Output of a DFT surrogate for known or invented materials.

When the LaPt5/Ge (111) interface is calculated with ML-r²SCAN with HSE06 band edges (remark: this method failed a lab check), the electron barrier is 0.68 eV. When the LuSi/diamond (100) interface is calculated with ML-r²SCAN with HSE06 band edges (remark: this method failed a lab check), the electron barrier is 4.32 eV. We ran ML-r²SCAN with HSE06 band edges on V3Pt on diamond(110) (remark: this method failed a lab check) and found that its electron barrier is 4.19 eV. When YAs on ZnO(0001) is calculated with ML-r²SCAN with HSE06 band edges (remark: this method failed a lab check), the electron barrier is -0.61 eV. When the ZrIr3/β-Ga2O3 (-201) interface is calculated with ML-r²SCAN with HSE06 band edges (remark: this method failed a lab check), the electron barrier is 0.13 eV. We ran ML-r²SCAN with HSE06 band edges on the CuTe/β-Ga2O3 (010) interface (remark: this method failed a lab check) and found that its electron barrier is 1.10 eV. When the ZrSi/O-terminated diamond (100) interface is calculated with ML-r²SCAN with HSE06 band edges (remark: this method failed a lab check), the electron barrier is 3.32 eV. We ran ML-r²SCAN with HSE06 band edges on the IrTe2/N-terminated diamond (110) interface (remark: this method failed a lab check) and found that its electron barrier is 2.43 eV. When MoB on 3C-SiC(001) is calculated with ML-r²SCAN with HSE06 band edges (remark: this method failed a lab check), the electron barrier is 0.64 eV. We ran ML-r²SCAN with HSE06 band edges on the Zr3In/CdZnTe2 (001) interface (remark: this method failed a lab check) and found that its electron barrier is 0.63 eV. We ran ML-r²SCAN with HSE06 band edges on the Gd/AlGaN2 (0001) interface (remark: this method failed a lab check; 4f levels left out) and found that its electron barrier is 0.95 eV. We ran ML-r²SCAN with HSE06 band edges on Y3Ge5 on β-Ga2O3(100) (remark: this method failed a lab check) and found that its electron barrier is 0.16 eV. When the TiS/AlGaN2 (000-1) interface is calculated with ML-r²SCAN with HSE06 band edges (remark: this method failed a lab check), the electron barrier is 1.49 eV. When the TiIr/H-terminated diamond (110) interface is calculated with ML-r²SCAN with HSE06 band edges (remark: this method failed a lab check), the electron barrier is 4.81 eV. When the TaPd3/ZnO (10-10) interface is calculated with ML-r²SCAN with HSE06 band edges (remark: this method failed a lab check), the electron barrier is -0.10 eV. We ran ML-r²SCAN with HSE06 band edges on the BeAu/6H-SiC (0001) interface (remark: this method failed a lab check) and found that its electron barrier is 1.31 eV. We ran ML-r²SCAN with HSE06 band edges on the PtGa2/4H-SiC (000-1) interface (remark: this method failed a lab check) and found that its electron barrier is 1.40 eV. When the CuTe/InAlAs2 (001) interface is calculated with ML-r²SCAN with HSE06 band edges (remark: this method failed a lab check), the electron barrier is 0.65 eV. When the Gd/H-terminated diamond (100) interface is calculated with ML-r²SCAN with HSE06 band edges (remark: this method failed a lab check; 4f levels left out), the electron barrier is 3.67 eV. When Zr5Pb3 on ZnS(001) is calculated with ML-r²SCAN with HSE06 band edges (remark: this method failed a lab check), the electron barrier is 0.90 eV. When the YZn/Ge (100) interface is calculated with ML-r²SCAN with HSE06 band edges (remark: this method failed a lab check), the electron barrier is 0.27 eV. We ran ML-r²SCAN with HSE06 band edges on the TaNi2/3C-SiC (100) interface (remark: this method failed a lab check) and found that its electron barrier is 0.67 eV. We ran ML-r²SCAN with HSE06 band edges on Pd5B2 on GaN(10-10) (remark: this method failed a lab check) and found that its electron barrier is 0.94 eV. We ran ML-r²SCAN with HSE06 band edges on the HfNi2Si2/InP (100) interface (remark: this method failed a lab check) and found that its electron barrier is 0.42 eV. We ran ML-r²SCAN with HSE06 band edges on the VNi2Ga/BP (001) interface (remark: this method failed a lab check) and found that its electron barrier is 1.18 eV. When the GdB2/diamond (111) interface is calculated with ML-r²SCAN with HSE06 band edges (remark: this method failed a lab check; 4f levels left out), the electron barrier is 4.15 eV. When the CoSi2/ZnO (000-1) interface is calculated with ML-r²SCAN with HSE06 band edges (remark: this method failed a lab check), the electron barrier is -0.02 eV. When the YZn/InP (100) interface is calculated with ML-r²SCAN with HSE06 band edges (remark: this method failed a lab check), the electron barrier is 0.06 eV. We ran ML-r²SCAN with HSE06 band edges on the HfGa2/β-Ga2O3 (-201) interface (remark: this method failed a lab check) and found that its electron barrier is -0.23 eV. When CoSi on AlGaN2(10-10) is calculated with ML-r²SCAN with HSE06 band edges (remark: this method failed a lab check), the electron barrier is 1.64 eV. When the LaGa2/CdTe (001) interface is calculated with ML-r²SCAN with HSE06 band edges (remark: this method failed a lab check), the electron barrier is 0.05 eV. When the TaB2/Si (110) interface is calculated with ML-r²SCAN with HSE06 band edges (remark: this method failed a lab check), the electron barrier is 0.45 eV.